ML estimates for known or invented materials (not first-principles results).

ML-r2SCAN+rVV10 predicts that amorphous SiO₂-TiO₂-Al₂O₃ (molar ratio 77.7:16:6.4) (remark: a learned potential made the glass) has a density of 2.41 g/cm³.
ML-r2SCAN+rVV10 gives a neutral selenium vacancy (VSe) in Bi₃Cs₃As₂Se₉ (#148) (μ_Se at the Se-rich limit) a formation energy of 1.54 eV.
ML-r²SCAN predicts that Ta₅TiS₄ (#123) has a plasma frequency of 4.12 eV.
ML-r²SCAN gives KSb3O8 (P1) a hole mass of 8.2 m_e.
ML-r²SCAN predicts that AlCuCaGe₂ (#119) has a bulk modulus of 77 GPa.
ML-r²SCAN predicts that Sc in dilute solid solution in Ta (tantalum) (#229) has a heat of solution from its element of 0.85 eV.
ML-r²SCAN predicts that ZnCu₂GeSe₂O₂ (#31) has a hole mass of 0.99 m_e.
ML-r2SCAN+rVV10 predicts that two-layer black phosphorus (remark: this method failed a lab check) has a work of separation of 0.374 J/m².
ML-r²SCAN predicts that Ga in dilute solid solution in Nb (niobium) (#229) has a heat of solution from its element of -0.79 eV.
ML-HSE06 predicts that the (100) surface of K₂O₃ (#62) (from the bulk band edges) has an ionization energy of 4.23 eV.
ML-r²SCAN predicts that Np₁₂Zr₁₆C₉N₇ (#147) has a formation energy of -0.87 eV per atom.
ML-r²SCAN gives AgSr₂Ge₃ (#69) a plasma frequency of 1.63 eV.